Values estimated by a neural network for materials that may not exist (not calculations).

Compound  Functional  Result
Ni3Sn4(100) (C2/m) on top of Pd2B(010) (Pnnm)  ML-r2SCAN+rVV10  work function of Ni3Sn4 minus that of Pd2B -0.35 eV
P4/mmm FeNi(001) on I4/m Nb5Se4(110)  ML-r2SCAN+rVV10  work function of FeNi minus that of Nb5Se4 0.84 eV